At the ML-HSE level, tetragonal MgGa₂TiAs₄ (I4̄2m, no. 121) shows a predicted band gap Eg of 1.39 eV.

According to ML-HSE, monoclinic CsTiSbO₄ (P2₁/m, no. 11) has a predicted band gap Eg of 4.34 eV.

According to ML-GW (G0W0@r2SCAN), orthorhombic ordered Li₂Y₃AgTe₁.₅Se₄.₅ (P222₁, no. 17) has a predicted band gap Eg of 2.42 eV.

According to ML-HSE, Rb2BaLaH12Ir2 (F-43m) has a predicted band gap Eg of 0.00 eV.

According to ML-HSE, tetragonal ordered ZnIn₂Te₀.₅S₀.₅P₂ (P4̄2m, no. 111) has a predicted band gap Eg of 1.37 eV.

At the ML-HSE level, triclinic CsZr₇Ge₇AsO₂₄ (P1̄, no. 2) shows a predicted band gap Eg of 3.56 eV.

According to ML-DD-r2SCANH with spin-orbit coupling, trigonal CsK₃MgBr₆ (P3₁, no. 144) has a predicted band gap Eg of 7.00 eV.

At the ML-HSEsol level, Lu2Ge2O7 (Pnma) shows a predicted band gap Eg of 5.42 eV.

At the ML-HSE level, monoclinic FrRbSn₂Se₂ (Cm, no. 8) shows a predicted band gap Eg of 0.89 eV.

According to ML-HSE, AgSb2O6 (Pbcn) has a predicted band gap Eg of 1.83 eV.

At the ML-HSE level, triclinic Li₁₂Pr₃GaW₃O₂₁ (P1̄, no. 2) (remark: 4f levels left out) shows a predicted band gap Eg of 4.72 eV.

At the ML-HSE level, rhombohedral Al₂In₃Ga₄P₉ (R3m, no. 160) shows a predicted band gap Eg of 1.86 eV.

According to ML-HSE, orthorhombic AcTeAsSe₂ (Imm2, no. 44) has a predicted band gap Eg of 0.54 eV.

At the ML-HSE level, rhombohedral GaCrNb₂O₆ (R3, no. 146) shows a predicted band gap Eg of 1.33 eV.

At the ML-HSE level, BaMgNiH4 (Pm) shows a predicted band gap Eg of 1.86 eV.

At the ML-GW (G0W0@r2SCAN) level, cubic TiFeIrAl (F4̄3m, no. 216) shows a predicted band gap Eg of 0.52 eV.

According to ML-HSE, monoclinic V₃As₂O₉ (P2₁, no. 4) has a predicted band gap Eg of 3.04 eV.

According to ML-HSE, SrHfSe3 (Pnma) has a predicted band gap Eg of 1.25 eV.

According to ML-HSE, monoclinic Na₇SiPd₄Te₇Se (Cm, no. 8) has a predicted band gap Eg of 0.05 eV.

At the ML-HSE level, monoclinic ordered Cs₁.₅Na₀.₅ThS₃ (C2/m, no. 12) shows a predicted band gap Eg of 3.55 eV.

According to ML-HSE, trigonal Ho₃AlC₃ (P3m1, no. 156) (remark: 4f levels left out) has a predicted band gap Eg of 0.00 eV.

At the ML-HSE level, Y3Fe5CoF26 (C2) shows a predicted band gap Eg of 3.43 eV.

According to ML-HSE, rhombohedral Y₂Bi₁₂GeMoO₂₄ (R3̄, no. 148) has a predicted band gap Eg of 1.31 eV.

At the ML-HSE level, tetragonal Ba₂CoRuO₆ (I4/mmm, no. 139) shows a predicted band gap Eg of 1.90 eV.